Neural-network predictions (not simulated directly)

compound; space group; system; method; E_vac − E_VBM [eV]
Na2Mg2La(PO4)3; C2; (100) surface; ML-r²SCAN; 6.28